Surrogate-model predictions

cubic Y2O3 (Ia-3), Sn on Y's site next to interstitial Na; surrogate HSE06; association energy for (Sn_{Y}–Na_{i})^× from Sn_{Y}′ + Na_{i}^• (isolated defects minus complex): 0.59 eV
zinc-blende CdTe (F-43m), Br on Te's site next to Br on Te's site; estimated HSE06; association energy for (Br_{Te}–Br_{Te})^× from Br_{Te}^• + Br_{Te}^• + 2 e⁻ (isolated defects minus complex): -0.04 eV
beta-silicon nitride, Re_{Si}–Na_{i} pair; ML-estimated HSE06; association energy for Fermi level in the middle of the gap (isolated defects minus complex): 0.36 eV
gallium(III) arsenide, Zn_{Ga}–Fe_{i} pair; ML-HSE06; association energy for neutral defects (isolated defects minus complex): 1.25 eV